Rough figures, taken from calculations and perturbed at random.

Approximate r2SCAN+rVV10 with HSE06 band edges predicts the ΔE_c (In₂Se₃-oct relative to PtTe₂) for the 2D heterostructure In2Se3-oct/PtTe₂ (remark: unreliable, as it has next to no gap) to be about -1.1 eV.
The value we adopt for the approximate r2SCAN+rVV10 with HSE06 band edges ΔE_c (TiNBr relative to Bi₂Te₂S) of the 2D heterostructure TiNBr/Bi₂Te₂S (remark: unreliable, as it has next to no gap) is about -0.61 eV.
The predicted ΔE_c (BiOCl relative to In₂Se₃-oct) for BiOCl on In2Se3-oct, using approximate r2SCAN+rVV10 with HSE06 band edges, is about 1.2 eV.
Turning to the 2D heterostructure WTeS/PdS₂, the approximate r2SCAN+rVV10 with HSE06 band edges ΔE_c (WTeS relative to PdS₂) amounts to about -0.67 eV.
